Rough figures, taken from calculations and perturbed at random.

Property: VBM of InAs relative to Al0.1875Ga0.8125Sb; system: InAs/Al0.1875Ga0.8125Sb on GaSb(001); approximate HSE06 + spin-orbit coupling value: -0.51 eV.
Density functional theory with approximate dielectric-dependent hybrid + spin-orbit coupling puts the VBM of Sr0.5Ca0.5TiO3 relative to KNbO3 for the interface of SrxCa1−xTiO3 (x = 0.5) with KNbO3, strained to YScO3 (001) at 0.01 eV.
Property: VBM of Al0.25Ga0.75Sb relative to InAs; system: the interface of AlxGa1−xSb (x = 0.25) with InAs, strained to GaSb (110); approximate HSE06 + spin-orbit coupling value: about 0.63 eV.
System: the interface of AlAs1−xSbx (x = 0.6875) with In0.5625Ga0.4375As0.75Sb0.25, strained to In0.5625Al0.4375As (001); functional: approximate HSE06 + spin-orbit coupling; VBM of AlAs0.3125Sb0.6875 relative to In0.5625Ga0.4375As0.75Sb0.25: about -0.2 eV.
The approximate HSE06 + spin-orbit coupling number for the VBM of Zn0.9375Mg0.0625S0.25Se0.625Te0.125 relative to Hg0.25Zn0.75S of the interface of Zn0.9375Mg0.0625S0.25Se0.625Te0.125 with HgxZn1−xS (x = 0.25), strained to ZnSe (001) is about 0.35 eV.
The VBM of In0.5625Ga0.4375P relative to InP obtained with approximate HSE06 + spin-orbit coupling for In0.5625Ga0.4375P/InP on In0.25Ga0.75As(001) is about -0.23 eV.
We consider the interface of Si0.8125Ge0.15625Sn0.03125 with Si, strained to Si (001), for which the approximate HSE06 + spin-orbit coupling VBM of Si0.8125Ge0.15625Sn0.03125 relative to Si is 0.49 eV.
Within the approximate HSE06 + spin-orbit coupling approximation, the VBM of In0.375Al0.4375Ga0.1875As relative to InAs0.25P0.75 for the interface of In0.375Al0.4375Ga0.1875As with InAs1−xPx (x = 0.75), strained to InP (001) takes the value about 0.29 eV.
Method: approximate HSE06 + spin-orbit coupling; property: VBM of In0.9375Ga0.0625P relative to AlAs0.8125P0.1875; structure: the interface of InxGa1−xP (x = 0.9375) with AlAs1−xPx (x = 0.1875), strained to GaAs (001); value: 0.4 eV.
Here the VBM of In0.375Al0.3125Ga0.3125As relative to Al0.9375Ga0.0625As for the interface of In0.375Al0.3125Ga0.3125As with AlxGa1−xAs (x = 0.9375), strained to GaP0.5625Sb0.4375 (001) is given by approximate HSE06 + spin-orbit coupling as 0.18 eV.
For the interface of GaAs1−xSbx (x = 0.375) with InxGa1−xAs (x = 0.3125), strained to GaAs0.625Sb0.375 (001), the VBM of GaAs0.625Sb0.375 relative to In0.3125Ga0.6875As at the approximate HSE06 + spin-orbit coupling level of theory is about 0.4 eV.
For the interface of AlSb with InAs, strained to AlSb (110), approximate HSE06 + spin-orbit coupling gives the VBM of AlSb relative to InAs as about 0.18 eV.
